# Neural-network predictions for known or invented materials

Compound, Space group, Method, Estimated band gap [eV]
K2MgO2, #72, ML-r2SCAN, 3.39
Cs2Rb3K2Ag8Ta5O20, #23, ML-r²SCAN+rVV10, 1.88